All results below come from a machine-learned surrogate that estimates what the named method would give; none is a calculation or measurement. Some random noise has been added.

For the pair stabilization energy (energy saved by combining two neutral defects into a neutral complex) for one H atom in place of a host O atom and the In-on-Zn substitution in adjacent positions in the ZnO lattice, the ML-predicted HSE06 value is 0.8 eV.
Within the ML-predicted HSE06 approximation, the defect-pair binding energy (all species neutral, positive for attraction) for a single Li atom replacing Ga next to substitutional Bi on the P site in GaP (F-43m) takes the value 0.4 eV.
In ML-predicted HSE06, the complex binding energy (sum of the two neutral formation energies minus that of the neutral pair) associated with the C monovacancy as a nearest neighbour of one Co atom in place of a host Si atom in SiC (F-43m) is 2.9 eV.
Next is an interstitial Ag atom immediately neighbouring an extra Cl atom between lattice sites in SnO2 (remark: all defects neutral), where ML-predicted HSE06 puts the pairwise binding energy at 1.8 eV.
For a pair of adjacent defects in α-Al2O3 comprising a single Co atom replacing Al and Cl substituting for O, ML-predicted HSE06 gives the binding energy (cost of moving the two defects far apart, all species neutral) as 2.4 eV.
For a vacancy on the B sublattice and the Sb_B substitutional defect on neighbouring sites in zinc-blende BAs, ML-predicted HSE06 gives the pair binding energy (neutral charge states, negative if unbound) as 2.4 eV.
The ML-predicted HSE06 result for the pairwise binding energy of Cu2O containing W substituting for Cu and one Zr atom in an interstitial position as nearest neighbours (remark: all defects neutral) is about 1.5 eV.
[ML-predicted HSE06] The complex binding energy (sum of the two neutral formation energies minus that of the neutral pair) for a vacancy left by a missing Ce atom immediately neighbouring an interstitial Ta atom in fluorite CeO2 is 8.38 eV.
The predicted binding energy (cost of moving the two defects far apart, all species neutral) for the Bi_O substitutional defect immediately neighbouring Ca at a site normally held by Sn in rutile SnO2, using ML-predicted HSE06, is 3.85 eV.
The table lists the ML-predicted HSE06 binding energy (separated minus paired, all defects neutral) for substitutional Bi on the O site as a nearest neighbour of Sb substituting for O in GeO2 (P3121) as 0.46 eV.
Here the pair stabilization energy (energy saved by combining two neutral defects into a neutral complex) for monolayer MoTe2 with Al substituting for Te sitting right next to Be at a site normally held by Te is given by ML-predicted HSE06 as 1.12 eV.
